At the ML-DFT (r2SCAN) level, AgB6HgMo21Zr2 [R-3] shows a bulk elastic modulus of 246 GPa. According to ML-DFT (r2SCAN), B20InNi21 [Pm-3m] has a bulk elastic modulus of 252 GPa. According to ML-r²SCAN+rVV10, PdSe (palladium(II) selenide) [P-3m1] has a bulk elastic modulus of 79 GPa. At the ML-DFT (PBEsol) level, Li4N4Sb [P21/m] shows a bulk elastic modulus of 56 GPa.